Surrogate-model predictions for real and hypothetical materials.

When the interface of CaSnO₃ with Ca₀.₅Pb₀.₅SnO₃ grown on PbHfO₃(001) is calculated with an ML model of a dielectric-dependent hybrid with spin–orbit coupling (remark: this method failed a lab check), the conduction band offset ΔE_c (positive if lower in CaSnO₃) is 0.1 eV.

We ran an ML model of a dielectric-dependent hybrid with spin–orbit coupling on BiScO3/SrHfO3 on GdScO3(001) (remark: this method failed a lab check) and found that its conduction band offset ΔE_c (positive if lower in BiScO₃) is 1.6 eV.

We ran an ML model of a dielectric-dependent hybrid with spin–orbit coupling on the interface of β-Al₀.₇₅Ga₁.₂₅O₃ with β-Al₁.₅Ga₀.₅O₃ grown on β-Al₀.₅Ga₁.₅O₃(001) (remark: this method failed a lab check) and found that its conduction band offset ΔE_c (positive if lower in β-Al₀.₇₅Ga₁.₂₅O₃) is 0.7 eV.

When Ba0.5Pb0.5SnO3/KTa0.5Nb0.5O3 on Ba0.5Pb0.5SnO3(001) is calculated with an ML model of a dielectric-dependent hybrid with spin–orbit coupling (remark: this method failed a lab check), the conduction band offset ΔE_c (positive if lower in Ba₀.₅Pb₀.₅SnO₃) is 0.2 eV.

We ran an ML model of a dielectric-dependent hybrid with spin–orbit coupling on the interface of LaSc₀.₇₅In₀.₂₅O₃ with PbZrO₃ grown on SrTiO₃(001) (remark: this method failed a lab check) and found that its conduction band offset ΔE_c (positive if lower in LaSc₀.₇₅In₀.₂₅O₃) is -2.5 eV.

We ran an ML model of a dielectric-dependent hybrid with spin–orbit coupling on β-AlIn0.25Ga0.75O3/β-Al1.5Ga0.5O3 on β-Al1.25Ga0.75O3(−201) (remark: this method failed a lab check) and found that its conduction band offset ΔE_c (positive if lower in β-AlIn₀.₂₅Ga₀.₇₅O₃) is 0.7 eV.

We ran an ML model of a dielectric-dependent hybrid with spin–orbit coupling on the interface of NaSbO₃ with KTa₀.₇₅Nb₀.₂₅O₃ grown on Ca₀.₅Pb₀.₅HfO₃(001) (remark: this method failed a lab check) and found that its conduction band offset ΔE_c (positive if lower in NaSbO₃) is 1.1 eV.

When the interface of β-Al₀.₇₅Ga₁.₂₅O₃ with β-Al₀.₅In₀.₂₅Ga₁.₂₅O₃ grown on β-Al₀.₅Ga₁.₅O₃(2̄01) is calculated with an ML model of a dielectric-dependent hybrid with spin–orbit coupling (remark: this method failed a lab check), the conduction band offset ΔE_c (positive if lower in β-Al₀.₇₅Ga₁.₂₅O₃) is -0.4 eV.

When LaScO3/SrSnO3 on PbSnO3(001) is calculated with an ML model of a dielectric-dependent hybrid with spin–orbit coupling (remark: this method failed a lab check), the conduction band offset ΔE_c (positive if lower in LaScO₃) is -2.6 eV.

We ran an ML model of a dielectric-dependent hybrid with spin–orbit coupling on the interface of KSbO₃ with LaAlO₃ grown on CaZr₀.₇₅Ti₀.₂₅O₃(001) (remark: this method failed a lab check) and found that its conduction band offset ΔE_c (positive if lower in KSbO₃) is 3.9 eV.

We ran an ML model of a dielectric-dependent hybrid with spin–orbit coupling on the interface of SrZr₀.₇₅Sn₀.₂₅O₃ with BaZrO₃ grown on BaSn₀.₂₅Ge₀.₇₅O₃(001) (remark: this method failed a lab check) and found that its conduction band offset ΔE_c (positive if lower in SrZr₀.₇₅Sn₀.₂₅O₃) is -1.0 eV.

We ran an ML model of a dielectric-dependent hybrid with spin–orbit coupling on LaGaO3/LaSc0.5Y0.5O3 on KTaO3(001) (remark: this method failed a lab check) and found that its conduction band offset ΔE_c (positive if lower in LaGaO₃) is 1.1 eV.

When the interface of β-AlIn₀.₅Ga₀.₅O₃ with β-Al₁.₂₅In₀.₂₅Ga₀.₅O₃ grown on β-Al₀.₇₅In₀.₅Ga₀.₇₅O₃(001) is calculated with an ML model of a dielectric-dependent hybrid with spin–orbit coupling (remark: this method failed a lab check), the conduction band offset ΔE_c (positive if lower in β-AlIn₀.₅Ga₀.₅O₃) is 0.4 eV.

When the interface of β-Al₀.₇₅In₀.₅Ga₀.₇₅O₃ with β-Al₀.₇₅In₀.₂₅GaO₃ grown on β-Al₀.₂₅In₀.₂₅Ga₁.₅O₃(001) is calculated with an ML model of a dielectric-dependent hybrid with spin–orbit coupling (remark: this method failed a lab check), the conduction band offset ΔE_c (positive if lower in β-Al₀.₇₅In₀.₅Ga₀.₇₅O₃) is 0.3 eV.

We ran an ML model of a dielectric-dependent hybrid with spin–orbit coupling on the interface of β-Al₀.₅In₀.₂₅Ga₁.₂₅O₃ with β-Al₀.₅Ga₁.₅O₃ grown on β-AlGaO₃(001) (remark: this method failed a lab check) and found that its conduction band offset ΔE_c (positive if lower in β-Al₀.₅In₀.₂₅Ga₁.₂₅O₃) is 0.3 eV.

When β-AlGaO3/β-Al0.75Ga1.25O3 on β-Al1.5Ga0.5O3(−201) is calculated with an ML model of a dielectric-dependent hybrid with spin–orbit coupling (remark: this method failed a lab check), the conduction band offset ΔE_c (positive if lower in β-AlGaO₃) is -0.3 eV.

When the interface of PbTiO₃ with AgTaO₃ grown on YLuO₃(001) is calculated with an ML model of a dielectric-dependent hybrid with spin–orbit coupling (remark: this method failed a lab check), the conduction band offset ΔE_c (positive if lower in PbTiO₃) is 0.4 eV.

We ran an ML model of a dielectric-dependent hybrid with spin–orbit coupling on the interface of Ba₀.₅Sr₀.₅TiO₃ with KTaO₃ grown on SrHf₀.₇₅Ti₀.₂₅O₃(001) (remark: this method failed a lab check) and found that its conduction band offset ΔE_c (positive if lower in Ba₀.₅Sr₀.₅TiO₃) is 0.2 eV.

We ran an ML model of a dielectric-dependent hybrid with spin–orbit coupling on NaNbO3/Ba0.5Sr0.5Zr0.25Hf0.75O3 on SrGeO3(001) (remark: this method failed a lab check) and found that its conduction band offset ΔE_c (positive if lower in NaNbO₃) is 2.0 eV.

When the interface of β-Ga₂O₃ with β-In₀.₅Ga₁.₅O₃ grown on β-Ga₂O₃(2̄01) is calculated with an ML model of a dielectric-dependent hybrid with spin–orbit coupling (remark: this method failed a lab check), the conduction band offset ΔE_c (positive if lower in β-Ga₂O₃) is -0.2 eV.

When KNbO3/Sr0.5Pb0.5HfO3 on KTa0.25Nb0.75O3(001) is calculated with an ML model of a dielectric-dependent hybrid with spin–orbit coupling (remark: this method failed a lab check), the conduction band offset ΔE_c (positive if lower in KNbO₃) is 1.8 eV.

When the interface of AgNbO₃ with YScO₃ grown on SrTiO₃(001) is calculated with an ML model of a dielectric-dependent hybrid with spin–orbit coupling (remark: this method failed a lab check), the conduction band offset ΔE_c (positive if lower in AgNbO₃) is 3.7 eV.

We ran an ML model of a dielectric-dependent hybrid with spin–orbit coupling on the interface of SrHf₀.₅Ti₀.₅O₃ with LaScO₃ grown on Sr₀.₅Pb₀.₅TiO₃(001) (remark: this method failed a lab check) and found that its conduction band offset ΔE_c (positive if lower in SrHf₀.₅Ti₀.₅O₃) is 1.7 eV.

When the interface of β-Al₀.₅In₀.₅GaO₃ with β-Al₀.₇₅Ga₁.₂₅O₃ grown on β-Al₁.₂₅In₀.₅Ga₀.₂₅O₃(2̄01) is calculated with an ML model of a dielectric-dependent hybrid with spin–orbit coupling (remark: this method failed a lab check), the conduction band offset ΔE_c (positive if lower in β-Al₀.₅In₀.₅GaO₃) is 0.4 eV.

When the interface of LaInO₃ with CaSnO₃ grown on NaNbO₃(001) is calculated with an ML model of a dielectric-dependent hybrid with spin–orbit coupling (remark: this method failed a lab check), the conduction band offset ΔE_c (positive if lower in LaInO₃) is -0.9 eV.

When the interface of Ba₀.₅Sr₀.₅Sn₀.₅Ti₀.₅O₃ with SrSnO₃ grown on SrSnO₃(001) is calculated with an ML model of a dielectric-dependent hybrid with spin–orbit coupling (remark: this method failed a lab check), the conduction band offset ΔE_c (positive if lower in Ba₀.₅Sr₀.₅Sn₀.₅Ti₀.₅O₃) is -1.1 eV.

We ran an ML model of a dielectric-dependent hybrid with spin–orbit coupling on the interface of β-Al₀.₂₅In₀.₂₅Ga₁.₅O₃ with β-Al₁.₅Ga₀.₅O₃ grown on β-InGaO₃(2̄01) (remark: this method failed a lab check) and found that its conduction band offset ΔE_c (positive if lower in β-Al₀.₂₅In₀.₂₅Ga₁.₅O₃) is 0.9 eV.

We ran an ML model of a dielectric-dependent hybrid with spin–orbit coupling on β-Al1.25In0.5Ga0.25O3/β-Al0.75Ga1.25O3 on β-Ga2O3(001) (remark: this method failed a lab check) and found that its conduction band offset ΔE_c (positive if lower in β-Al₁.₂₅In₀.₅Ga₀.₂₅O₃) is 0.2 eV.

We ran an ML model of a dielectric-dependent hybrid with spin–orbit coupling on the interface of β-Al₁.₅Ga₀.₅O₃ with β-Al₀.₂₅In₀.₂₅Ga₁.₅O₃ grown on β-Al₀.₅Ga₁.₅O₃(001) (remark: this method failed a lab check) and found that its conduction band offset ΔE_c (positive if lower in β-Al₁.₅Ga₀.₅O₃) is -1.3 eV.

We ran an ML model of a dielectric-dependent hybrid with spin–orbit coupling on the interface of PbTiO₃ with LaScO₃ grown on NdScO₃(001) (remark: this method failed a lab check) and found that its conduction band offset ΔE_c (positive if lower in PbTiO₃) is 2.8 eV.

We ran an ML model of a dielectric-dependent hybrid with spin–orbit coupling on AgNbO3/LaAl0.25Lu0.75O3 on SrZrO3(001) (remark: this method failed a lab check) and found that its conduction band offset ΔE_c (positive if lower in AgNbO₃) is 3.8 eV.

When the interface of YLuO₃ with Ba₀.₅Sr₀.₅Sn₀.₂₅Ti₀.₇₅O₃ grown on KNbO₃(001) is calculated with an ML model of a dielectric-dependent hybrid with spin–orbit coupling (remark: this method failed a lab check), the conduction band offset ΔE_c (positive if lower in YLuO₃) is -3.1 eV.